{"formula": "VRu2B", "sg": "No. 2", "xc": "ML-DFT-r2SCAN", "bulk modulus [GPa]": 286}
{"formula": "BAl6O11", "sg": "No. 36", "xc": "ML-r²SCAN+U", "mean electron mass [electron masses]": 8}
{"formula": "Ba4PbO5", "sg": "No. 79", "xc": "ML-DFT-r2SCAN", "predicted band gap [eV]": 2.7}
{"formula": "SrBe2O3", "sg": "No. 160", "xc": "ML-DFT-HSE06", "energy of formation [eV per atom]": -2.8}
{"formula": "HoPdHg (210) surface", "sg": "No. 62", "xc": "ML-DFT-r2SCAN", "adsorption energy of S by r2SCAN [eV]": -2.2}
{"formula": "SrCeBi", "sg": "No. 139", "xc": "ML-r²SCAN+rVV10", "predicted band gap [eV]": 0.0}
{"formula": "PdF3", "sg": "Pnma", "xc": "ML-DFT-r2SCAN", "energy of formation [eV per atom]": -1.4}
{"formula": "CsYBeTe3", "sg": "No. 63", "xc": "ML-DFT-r2SCAN", "electronic permittivity by r2SCAN": 5.8}
{"formula": "Ti2CCl2/ML ZrNCl contact", "xc": "ML-r²SCAN+rVV10", "unrelaxed work of separation [J/m²]": 0.2}
{"formula": "SrAlON", "sg": "No. 64", "xc": "ML-r²SCAN+rVV10", "shear modulus [GPa]": 63}
{"formula": "Ti2SiN4", "sg": "No. 55", "xc": "ML-DFT-r2SCAN", "bulk modulus [GPa]": 281}
{"formula": "Ac2MgGeO6", "sg": "No. 14", "xc": "ML-DFT-HSE06", "predicted band gap [eV]": 5.9}
{"formula": "LaAg(SO4)2", "sg": "No. 2", "xc": "ML-DFT-r2SCAN", "static permittivity": 11}
{"formula": "monoclinic BiO2(11-1)/tetragonal Zr3GeO8(001)", "xc": "ML-r²SCAN+rVV10", "remark": "this method failed a lab check", "work of separation [J/m²]": 0.9}
{"formula": "amorphous Mo33Si67 (mass density 2.971 g cm⁻³)", "xc": "ML-DFT-r2SCAN", "remark": "a learned potential made the glass", "static dielectric constant": 20}
{"formula": "MgZnS2", "sg": "No. 115", "case": "Cr_Mg", "xc": "ML-DFT-HSE06", "remark": "further charges may be stable", "transition level above valence band (+1/0) [eV]": 1.1}
{"formula": "CoGeSc2O6", "sg": "No. 14", "xc": "ML-r²SCAN+U", "remark": "without LO-TO splitting", "top optical phonon [cm⁻¹]": 697}
{"formula": "Zn(0001)/ML ZrNCl contact", "xc": "ML-r²SCAN+rVV10 with HSE06 band edges", "remark": "this method failed a lab check", "electron barrier [eV]": 0.2}
{"formula": "Rb2Co3S4", "sg": "Ibam", "xc": "ML-r²SCAN and HSE06", "electronic permittivity": 4.8}
{"formula": "AgZn2AlS4 (102) surface", "sg": "No. 121", "xc": "ML-r²SCAN+rVV10", "ionization potential [eV]": 6.1}
{"formula": "amorphous Ta0.6Sc0.4O2.1/Si heterojunction", "xc": "ML-r²SCAN with hybrid band edges", "remark": "a learned potential made the glass; this method failed a lab check", "electron barrier [eV]": 0.9}
{"formula": "γ-Ni", "case": "dilute Pd solute", "xc": "ML-DFT-r2SCAN", "heat of solution from its element [eV]": 0.3}
{"formula": "a-SiO2/a-HfO2 (oxide layer: 50% Ba + 50% W)", "xc": "ML-DFT-r2SCAN", "remark": "a learned potential made the glass; this method failed a lab check; the HfO2 is largely crystalline", "threshold shift [V]": -0.82}
{"formula": "Pd5AlLa (100) surface", "sg": "No. 123", "xc": "ML-DFT-r2SCAN", "surface energy [J/m²]": 1.4}